Machine-learning estimates, not calculations

ML-HSE06 gives the Ag-vacancy pair (Ag_In–Va_Zn) in InGaZnO4 [P2/m] (ordered alloy) a binding energy (positive if they attract) (Ag_In(-2) + v_Zn(-2) → Ag_In–v_Zn(-4)) of -1.21 eV.